Estimates, from a fitted model

compound | ML-estimated band gap [eV]
Cs2CaO2: 3.8
Ca3Al2O5Cl2: 6.2
BiSeBr0.7Cl0.3: 1.5
Na2SrSi0.1Ge0.9S4: 3.8
La2Al2Ag2S3Cl8: 3.8
Sr2Ge0.8Si0.2O4: 5.2
NaAgSe2: 1.3
CaZrO0.1S2.9: 2.2
Cu2MnPS4: 2.5
LaBH6: 3.7
Li6Y3P5: 1.4
Al2S2.9O0.1: 3.9
RbLu0.95Tb0.05S2: 3.9
Al5CuS8 [Fd-3m, no. 227]: 2.8
RbSmMo2O7.94Se0.06: 3.4
Gd8Cr0.02Sb0.98Te13Br: 0.8
CsTb3Ge3Se8: 1.5
Be2NbN3: 2.5
Cs3Gd4Si3H3O15: 6.2
Cs3ZrCl7: 4.6
Sb4Pb9S15: 1.3
K3SBr [Im-3m]: 3.1
NaGaS2: 3.6
LiIn(BrO3)4: 4.9